Surrogate-model predictions

crystalline InGaZnO4, with Ga and Zn ordered in rows, Ca on Ga's site next to interstitial Na by surrogate HSE06 -> charge-neutral pair binding energy 2.96 eV
diamond cubic Si, Ru on Si's site next to interstitial Si by ML-HSE06 -> binding energy (positive if they attract) (Fermi level at the conduction band's bottom) 2.48 eV
wurtzite GaN (P63mc), nearest-neighbour configuration of the Cd_Ga substitutional defect and Hf at a site normally held by Ga by ML-estimated HSE06 -> stabilization energy of the pair in Cd_Ga(0) + Hf_Ga(+1) → Cd_Ga–Hf_Ga(+1) 0.17 eV
cubic BAs (F-43m), nearest-neighbour pair of the Te_As substitutional defect and the Cl_As substitutional defect by surrogate HSE06 -> binding energy (positive if they attract) (Cl_As(0) + Te_As(+1) + 2 e⁻ → Cl_As–Te_As(-1)) 0.39 eV
fluorite CeO2, nearest-neighbor pair of Se substituting for O and P substituting for O by ML-predicted HSE06 -> complex binding energy, P_O(-1) + Se_O(0) → P_O–Se_O(-1) 0.45 eV
monoclinic HfO2 (P21/c), Lu on Hf's site next to interstitial O by surrogate HSE06 -> binding energy of the pair in charge state +1 0.91 eV
wurtzite ZnO (P63mc), C on the O sublattice and S substituting for O side by side by surrogate HSE06 -> E_B (neutral) 0.44 eV
rock-salt MgO, Nb_Mg substitutional defect directly beside Ba at a site normally held by Mg by ML-predicted HSE06 -> binding energy evaluated at the conduction band's bottom 0.34 eV
4H-SiC (P63mc), extra Na atom between lattice sites immediately neighbouring a single Si atom replacing C by ML-predicted HSE06 -> binding energy of the complex formed via Si_C(0) + Na_i(+1) → Si_C–Na_i(+1) 0.27 eV
α-SnO (P4/nmm), nearest-neighbour pair of an interstitial Li atom and the Cu_Sn substitutional defect by ML-predicted HSE06 -> binding energy of the complex formed via Cu_Sn(-1) + Li_i(+1) → Cu_Sn–Li_i(0) 0.59 eV
diamond-cubic Ge, N at a Ge site next to a Li_i interstitial by surrogate HSE06 -> binding energy with pair and constituents neutral 1.35 eV
zinc-blende GaP, Ta_Ga-Te_P pair by estimated HSE06 -> neutral complex dissociation energy 0.82 eV